Machine-learning estimates, not calculations

ML-r²SCAN+rVV10 predicts that Fddd TiSi2(010) on P63/mmc Sr(10-10) has a W$_{sep}$ of 1.88 J/m².

ML-r²SCAN+rVV10 gives the PaIr$_{3}$(111)/SnNb$_{2}$O$_{6}$(100) interface (remark: this method failed a lab check: work of separation) a W$_{sep}$ of 2.24 J/m².

ML-r²SCAN+rVV10 gives the NbIr(101)/Ru(10-10) interface a W$_{sep}$ of 5.26 J/m².

ML-r²SCAN+rVV10 predicts that the HfC(100)/IrO$_{2}$(100) interface has a W$_{sep}$ of 2.56 J/m².

ML-r²SCAN+rVV10 gives the ZrN(100)/ThIr$_{5}$(0001) interface a W$_{sep}$ of 3.85 J/m².

ML-r²SCAN+rVV10 gives the BaMoO$_{3}$(100)/monoclinic MoO$_{2}$(010) interface a W$_{sep}$ of 1.85 J/m².

ML-r²SCAN+rVV10 gives the Mo$_{2}$N(101)/TiPtSn(100) interface (remark: this method failed a lab check: work of separation) a W$_{sep}$ of 3.83 J/m².

ML-r²SCAN+rVV10 predicts that Fm-3m SrO(100) on P42/nmc ZrO2(100) has a W$_{sep}$ of 1.87 J/m².

ML-r²SCAN+rVV10 predicts that the MgAl$_{2}$Se$_{4}$(0001)/SrGd$_{2}$O$_{4}$(100) interface has a W$_{sep}$ of 0.27 J/m².

ML-r²SCAN+rVV10 gives the Ni$_{3}$C(10-14)/CoF$_{2}$(100) interface (remark: this method failed a lab check: work of separation) a W$_{sep}$ of 0.94 J/m².

ML-r²SCAN+rVV10 predicts that the V$_{6}$C$_{5}$(0001)/Ru$_{4}$Si$_{3}$(010) interface has a W$_{sep}$ of 4.77 J/m².

ML-r²SCAN+rVV10 predicts that the KZnF$_{3}$(100)/Ca$_{3}$PN(100) interface has a W$_{sep}$ of 1.96 J/m².

ML-r²SCAN+rVV10 predicts that Pnma Cr3C2(001) on Fm-3m CaF2(111) (remark: this method failed a lab check: work of separation) has a W$_{sep}$ of 0.62 J/m².

ML-r²SCAN+rVV10 predicts that Pmmn RuB2(100) on Cmcm InI(001) (remark: this method failed a lab check: work of separation) has a W$_{sep}$ of 0.96 J/m².

ML-r²SCAN+rVV10 predicts that the LiGa(110)/Ga$_{4}$GeO$_{8}$(001) interface (remark: this method failed a lab check: work of separation) has a W$_{sep}$ of 1.8 J/m².

ML-r²SCAN+rVV10 gives the LaRu$_{2}$(110)/Sr$_{2}$GeSe$_{4}$(100) interface (remark: this method failed a lab check: work of separation) a W$_{sep}$ of 1.79 J/m².